Surrogate-model predictions

crystal  space group  case  theory  remark  result
bixbyite In2O3  Ia-3  Ga on O's site next to interstitial Mn  ML-hybrid DFT (HSE06)  shallow levels aren't counted  charge-state transition level (2+/+) referenced to the VBM 1.97 eV
wurtzite AlN  P63mc  C on N's site next to Sn on Al's site  ML-hybrid DFT (HSE06)  shallow levels aren't counted  charge-state transition level (4+/+) referenced to the VBM 0.05 eV
alpha-alumina  -  Be(Al)–C(O) pair  ML-predicted hybrid DFT (HSE06)  shallow levels aren't counted  charge-state transition level (5+/3+) referenced to the VBM 1.4 eV